Approximate values from a learned model (not simulated directly).

PbPd electrode on a-HfO$_2$ by ML-r²SCAN (remark: a learned potential made the glass) → unrelaxed work of separation 0.21 J m⁻²
amorphous Ta70C24O6 at 3.098 g/cm³ by ML-r2SCAN+rVV10 (remark: a learned potential made the glass) → modulus of elasticity 367 GPa
monolayer SnS on Re(0001) by ML-r2SCAN+rVV10 → unrelaxed work of separation W$_{sep}$ 2.66 J m⁻²
TaRh$_3$Mo$_6$ in P$\bar{1}$, triclinic by ML-r²SCAN → formation energy from the elements -0.12 eV/atom
Ca$_2$TaMoO$_6$ in P2$_1$/c, monoclinic by ML-r2SCAN+U → predicted electronic band gap 2.49 eV
CeIr$_2$Sn in Cmcm, orthorhombic, (131) face by ML-RPBE → H adsorption energy (RPBE) -0.57 eV
Mn$_5$CoGe$_2$ in Amm2, orthorhombic by ML-r²SCAN → bulk modulus B 100 GPa
Sn$_3$Zr electrode on a-HfO$_2$ by ML-r²SCAN (remark: a learned potential made the glass; this method failed a lab check) → WF_eff 4.01 eV
Zn(0001) on Y-ended YB2(0001) (aluminium diboride structure) by ML-r2SCAN+rVV10 (remark: this method failed a lab check) → work of separation W$_{sep}$ 2.53 J m⁻²
CaCCl$_3$ in R3c, rhombohedral, (01$\bar{1}$2) face by ML-r2SCAN+rVV10 → surface formation energy 0.23 J m⁻²
TlS$_9$ in C2, monoclinic by ML-PBEsol → G-modulus 4.50 GPa
Ge$_3$SiO$_8$ in P3$_2$21, trigonal, O vacancy (VO) by ML-HSE06 (remark: further charges may be stable) → acceptor ionization energy (0/1-) 5.65 eV
CaGa$_7$ in C2/m, monoclinic, paired Ca-on-Ga and Ga-on-Ca antisites, charge: 0 by ML-r²SCAN → total energy change on exchanging the positions of two nearby atoms 1.39 eV
RbKMoSe$_4$ in P2$_1$/m, monoclinic, Sb dopant on a Se site (SbSe) by ML-r2SCAN+rVV10 with HSE06 band edges (remark: further charges may be stable) → charge-state transition level (1+/0) referenced to the VBM 0.64 eV
SrZr(PO$_4$)$_2$ in C2/m, monoclinic, (101) face by ML-r²SCAN → surface formation energy 0.69 J m⁻²
In$_{0.5625}$Ga$_{0.4375}$As/In$_{0.4375}$Ga$_{0.5625}$Sb heterojunction grown on GaSb(001) by ML-HSE06+SOC (remark: this method failed a lab check) → conduction band offset (second layer relative to the first layer) 0.73 eV
Ba$_6$Sr$_3$Fe$_8$As$_4$O$_{30}$ in I4/mmm, tetragonal by ML-HSE06 → predicted electronic band gap 1.25 eV
amorphous 42TiO$_2$·32SrO·19MgO·7HfO$_2$ by ML-r2SCAN+rVV10 (remark: a learned potential made the glass) → ρ 4.40 g cm⁻³
amorphous 50.9TiO$_2$·21.2Ta$_2$O$_5$·27.9ZrO$_2$ by ML-r²SCAN (remark: a learned potential made the glass) → static dielectric constant 23.8
Mo$_2$Ti$_2$CuH$_2$C$_2$ in Cmmm, orthorhombic by ML-r²SCAN → G-modulus 112 GPa
LiYSc2S4 in Pmmn, (001) surface by ML-r2SCAN+rVV10 → surface formation energy 0.80 J m⁻²
Li$_{10}$ReSi$_5$B$_{25}$ in P1, triclinic by ML-PBEsol → bulk modulus B 131 GPa
a-Y$_{0.83}$Sr$_{0.17}$O$_{0.41}$N$_{0.67}$ by ML-r2SCAN+rVV10 (remark: a learned potential made the glass) → formation energy per atom -2.27 eV/atom
Ag$_2$SbTeAsSe in P$\bar{6}$2m, hexagonal by ML-r2SCAN+rVV10 → G-modulus 13.8 GPa
amorphous 59.5Ta$_2$O$_5$·20.7Bi$_2$O$_3$·19.8SiO$_2$ by ML-r2SCAN with HSE06's shift (remark: a learned potential made the glass; this method failed a lab check) → predicted optical band gap E$_g$ from the Tauc plot 4.43 eV
Cs$_3$AsO$_3$ in I$\bar{4}$3m, cubic by ML-r²SCAN → total (electronic + ionic) dielectric constant 8.2
AlP$_{0.375}$Sb$_{0.625}$/Ge heterojunction grown on Si$_{0.78125}$Ge$_{0.21875}$(001) by ML-HSE06+SOC (remark: this method failed a lab check) → conduction band offset (second layer relative to the first layer) 0.38 eV
Cd$_{0.25}$Mg$_{0.75}$Te/Zn$_{0.25}$Cd$_{0.4375}$Mg$_{0.3125}$Te heterojunction grown on CdTe(001) by ML-HSE06+SOC (remark: this method failed a lab check) → conduction band offset (second layer relative to the first layer) -0.34 eV
Mg4RuIrSi2 in P-6m2 by ML-r²SCAN → G-modulus 65 GPa
SrHg(100)/AlP(110) contact by ML-r2SCAN+rVV10 with HSE06 band edges (remark: this method failed a lab check) → barrier height Φ$_{Bn}$ 0.61 eV
InPt electrode on a-HfO$_2$ by ML-r²SCAN (remark: a learned potential made the glass) → unrelaxed work of separation 0.90 J m⁻²
Mg2Cd3Hg3Te8 in P-43m by ML-r2SCAN+rVV10 → bulk modulus B 41.0 GPa